Estimates for ideal, clean interfaces

Q: What does ML-r2SCAN+rVV10 give for orthorhombic HfSi2(021)/orthorhombic NbB(010)?
A: The work of separation is 4.07 J/m².